Calculated results with some random noise added

Formula & Case & Theory & Binding energy (positive if bound) for neutral defects [eV] \\
\hline
rutile germanium dioxide & substitutional gallium on the germanium site neighboring hydrogen at an interstitial site & approximate HSE06 hybrid DFT & 4.6 \\